Compound  Functional  Remark  Schottky barrier height for electrons [eV]
P-3m1 La2O3 (0001) with a Pnma PtSi (011) overlayer, lattice match 3  ML-r2SCAN+rVV10 with HSE06 band edges  this method failed a lab check  1.84
R-3m Sb2Te3 (0001) with a Fm-3m Pb (100) overlayer  ML-r2SCAN+rVV10 with HSE06 band edges  this method failed a lab check  -0.32
Fm-3m SrO (100) with a P63/mmc Zr (10-10) overlayer  ML-r2SCAN+rVV10 with HSE06 band edges  this method failed a lab check  0.43
P63/mmc Ti3Al(0001) on Fm-3m Mg2Sn(111)  ML-r2SCAN+rVV10 with HSE06 band edges  this method failed a lab check  -0.09